Estimated by a model fitted to DFT

compound, space group, case, functional, result
monoclinic HfO2, -, niobium–tungsten defect pair (Nb(Hf)–W(Hf)), ML-predicted hybrid DFT (HSE06), binding energy (positive if they attract) (Nb_Hf(+1) + W_Hf(+1) → Nb_Hf–W_Hf(+2)) -0.11 eV
tungstenite (WS2), P63/mmc, gallium–lanthanum defect pair (Ga(S)–La(W)), surrogate hybrid DFT (HSE06), binding energy (positive if they attract) (Ga_S(+1) + La_W(0) → Ga_S–La_W(+1)) 1.18 eV
bixbyite In2O3, -, "interstitial chromium diffusion, charge state +1", surrogate DFT (r2SCAN), migration barrier 0.95 eV
diamond cubic Si, -, hydrogen interstitial next to the vanadium interstitial, ML-predicted hybrid DFT (HSE06), binding energy (positive if they attract) (between neutral defects) 2.19 eV